compound & space group & system & theory & remark & result \\
\hline
Fr2BaFe4PbCl20 & Cc & - & ML-r²SCAN+U+rVV10 & - & electron effective mass 8.3 m_0 \\
DyPdP & F-43m & - & ML-r²SCAN & without LO-TO splitting & maximum zone-center phonon frequency (no LO-TO splitting) 229 cm-1 \\
amorphous Si-Sc-Y-O-N (cation ratio Si:Sc:Y = 49:27:24, N/(N+O) = 0.21) & - & - & ML-r²SCAN & a learned potential made the glass & ΔE_form -2.92 eV/atom \\
face-centered cubic Au (111)/cubic ZnAl2O4 (110) interface & - & - & ML-r²SCAN+rVV10 with HSE06 band edges & this method failed a lab check & n-type SBH 2.76 eV \\
Fr2RbVF6 & R-3m & - & ML-HSE & - & clamped-ion dielectric permittivity ε(∞) 2.31 \\
AgIn3Sn2 & Cmmm & - & ML-r²SCAN & - & plasma frequency 7.83 eV \\
Ca6Sc2O & Fm-3m & Ca interstitial migration, path: the easiest & ML-r²SCAN on a learned potential's paths & - & diffusion barrier 0.16 eV \\
(11-20)-oriented CdGa4P4S surface & R3m & from the bulk band edges & ML-HSE & - & VBM depth below vacuum 5.76 eV \\
V2C on O-terminated diamond(110) & - & - & ML-r²SCAN with HSE06 band edges & this method failed a lab check & n-type SBH 3.34 eV \\
Gd3AlO6 & Cmc21 & neutral O monovacancy (VO), μ_O at the O-rich limit & ML-r²SCAN & - & ΔEf 6.65 eV \\
In0.125Ga0.875As0.6875P0.3125/Al0.8125Ga0.1875As0.1875P0.8125 heterojunction on GaAs(001) & - & - & ML-HSE06 + SOC & this method failed a lab check & valence band offset Ev(In0.125Ga0.875As0.6875P0.3125) − Ev(Al0.8125Ga0.1875As0.1875P0.8125) 0.61 eV \\
Y4As3 & R-3m & As and Y on each other's sites, charge: 0 & ML-r²SCAN+rVV10 & - & swap energy ΔE_swap for two nearby atoms 6.43 eV \\
amorphous SiZnZrOx (Si:Zn:Zr = 57:35:8) & - & - & ML-r²SCAN & a learned potential made the glass & εs 7.23 \\
tetragonal Pt2Si (112) grown on cubic GeTe (100) & - & - & ML-r²SCAN+rVV10 & this method failed a lab check & interface separation energy 1.43 J/m^2 \\
KAuSe & Cmcm & - & ML-r²SCAN+rVV10 & without LO-TO splitting & maximum zone-center phonon frequency (no LO-TO splitting) 233 cm-1 \\
amorphous Ti43Al37Hf20 oxide & - & - & ML-r²SCAN+rVV10 & a learned potential made the glass & E-modulus 143 GPa \\
Ni2N & P4/mmm & - & ML-GGA-PBEsol & - & bulk resistivity at room temperature 30.3 μΩ cm \\
Ir (111)–1L-MoSSe (S side down) interface & - & - & ML-r²SCAN+rVV10 & - & unrelaxed interfacial cleavage energy 1.41 J/m^2 \\
(111)-oriented Y3ScS6 surface & Ia-3 & from the bulk band edges & ML-HSE & - & VBM depth below vacuum 6.56 eV \\
Co5Ti10Ag3 & P-3m1 & - & ML-r²SCAN & - & bulk modulus B 133 GPa \\
Sr2YMnO5 & Cmcm & - & ML-HSE & - & estimated VBM–CBM gap 3.10 eV \\
tetragonal Nb5Te4 (100)/rhombohedral ZnPtF6 (12-32) interface & - & - & ML-r²SCAN+rVV10 with HSE06 band edges & this method failed a lab check & n-type SBH 0.81 eV \\
Y7HfNb2Pd2CN5 & R3m & - & ML-r²SCAN & - & formation energy from the elements -1.27 eV/atom \\
gadolinium gallium garnet & Ia-3d & - & ML-r²SCAN & - & direction-averaged coefficient of linear thermal expansion (CLTE) at 300 K 7.1 10⁻⁶/K \\
Pb3Sn & P4/mmm & - & ML-r²SCAN & - & shear modulus G 10.0 GPa \\
(031)-oriented Ca3Pt5Al6 surface & Pmmn & - & ML-r²SCAN & - & work function φ 3.73 eV \\
PtSn contact on 4H-SiC (000-1) & - & - & ML-r²SCAN with HSE06 band edges & this method failed a lab check & n-type SBH 1.18 eV \\
bilayer of TaIrSe4 & - & - & ML-r²SCAN+rVV10 & this method failed a lab check & separation work 0.340 J/m^2 \\
NbCu2Te4Rh & P6 & - & ML-r²SCAN & without LO-TO splitting & maximum zone-center phonon frequency (no LO-TO splitting) 255 cm-1 \\
(021)-oriented AlSiTaTe6 surface & Pbcn & - & ML-r²SCAN & - & VBM depth below vacuum 5.05 eV \\
bilayer of Ti5P2Te4 & - & - & ML-r²SCAN+rVV10 & this method failed a lab check & separation work 0.379 J/m^2 \\
TiO(SeO4) & C2/c & - & ML-r²SCAN & - & mh* 3.24 m_0 \\